Formula; Method; Remark; Result
PrNbO₄(110)/CsAgO(100); ML-r2SCAN+rVV10 with HSE06 band edges; 4f levels left out; valence band lineup (PrNbO₄ measured from CsAgO) -0.96 eV
HgCdO₂(100)/RbN₃(112), lattice match 2; ML-r2SCAN+rVV10 with HSE06 band edges; -; valence band lineup (HgCdO₂ measured from RbN₃) 0.02 eV
ZnSe(110)/HfO₂(001) [Pbca]; ML-r2SCAN+rVV10 with HSE06 band edges; -; valence band lineup (ZnSe measured from HfO₂) 2.87 eV
Ba₂ZrS₄(001)/Cu₂CdSnTe₄(101); ML-r2SCAN+rVV10 with HSE06 band edges; -; valence band lineup (Ba₂ZrS₄ measured from Cu₂CdSnTe₄) -1.16 eV
Sr₂Ta₂O₇(010)/CuInSe₂(101), lattice match 2; ML-r2SCAN+rVV10 with HSE06 band edges; -; valence band lineup (Sr₂Ta₂O₇ measured from CuInSe₂) -2.32 eV
F-43m CdS(110) on Fm-3m KCl(110); ML-r2SCAN+rVV10 with HSE06 band edges; -; valence band lineup (CdS measured from KCl) 2.07 eV
LaCuO₂(011̄2)/CuInSe₂(101); ML-r2SCAN+rVV10 with HSE06 band edges; -; valence band lineup (LaCuO₂ measured from CuInSe₂) -1.01 eV
AlAs(100)/Ga₂AsP(001) [zincblende (100)]; ML-r2SCAN+rVV10 with HSE06 band edges; -; valence band lineup (AlAs measured from Ga₂AsP) -0.42 eV